# Machine-learning estimates

[ML-r2SCAN+rVV10] Pd(001) on HfN(001) (rock salt structure) (remark: this method failed a lab check): work of separation W_sep = 4.09 J/m^2